# Properties predicted by machine learning for possibly hypothetical materials (not calculations)

[ML-DFT (r2SCAN)] amorphous Si₀.₉₄Mg₀.₀₆O₁.₉₄ (remark: a learned potential made the glass): energy of formation (E_form) = -2.91 eV/atom
[ML-HSE06 with spin–orbit coupling] In₀.₇₅Ga₀.₂₅As₀.₁₈₇₅P₀.₈₁₂₅–Zn₀.₄₃₇₅Cd₀.₅₆₂₅Se heterointerface (substrate: MgS₀.₅Se₀.₅(110)) (remark: this method failed a lab check): conduction-band edge of Zn₀.₄₃₇₅Cd₀.₅₆₂₅Se above that of In₀.₇₅Ga₀.₂₅As₀.₁₈₇₅P₀.₈₁₂₅ = -0.08 eV
[ML-DFT (r2SCAN)] Al₄PbMg₃Ag₈F₂₈ [P1, No. 1]: predicted band-gap energy = 2.59 eV
[ML-r2SCAN+U] Rb2NiIO6 [P222], neutral O vacancy, O-rich: energy of formation = 0.76 eV
[ML-r2SCAN with HSE06 band edges] 4H-SiC (0001̄) covered by CoZn₁₃ (remark: this method failed a lab check): barrier height Φ_Bn = 2.45 eV
[ML-G0W0 with spin-orbit coupling] W₃Te₃Se₂S [Pnnm, No. 58]: predicted band-gap energy = 0.99 eV
[ML-DFT (r2SCAN)] Sr3Ca12Al [P4/mmm]: ΔE_f = 0.02 eV/atom
[ML-hybrid DFT (HSE06)] VMgCuS₄ [Cmcm, No. 63], (130) surface plane, from the bulk band edges: E_vac − E_VBM = 6.49 eV
[ML-DFT (r2SCAN)] (Pm,Zr)O_x-inserted amorphous SiO₂/HfO₂ (inserted cations: 75% Pm, 25% Zr) (remark: a learned potential made the glass; this method failed a lab check; the HfO2 is largely crystalline): gate threshold voltage shift = -0.441 V
[ML-r2SCAN+rVV10] SiS₂ (silicon disulfide) [P3̄m1, No. 164], (011̄1) surface plane, from the bulk band edges: E_vac − E_VBM = 6.69 eV
[ML-DFT (r2SCAN)] (Na,P)O_x-inserted amorphous SiO₂/HfO₂ (inserted cations: 75% Na, 25% P) (remark: a learned potential made the glass; this method failed a lab check; the HfO2 is largely crystalline): gate threshold voltage shift = -1.279 V
[ML-DFT (r2SCAN)] Ni₅SrSi₂ [Immm, No. 71]: ΔE_f = -0.40 eV/atom